At the ML-r2SCAN+rVV10 level, monolayer phosphorene on Ir(111) shows a work of separation without relaxation of 3.42 J/m^2.
According to ML-r2SCAN+rVV10, monolayer ZrSe2 on AuAl2(111) has a work of separation without relaxation of 0.85 J/m^2.
According to ML-r2SCAN+rVV10, the NbS$_{2}$/monolayer MoSSe (S side down) contact has a work of separation without relaxation of 0.34 J/m^2.
According to ML-r2SCAN+rVV10, the ZrC (100)/monolayer WSSe (S side down) contact has a work of separation without relaxation of 0.54 J/m^2.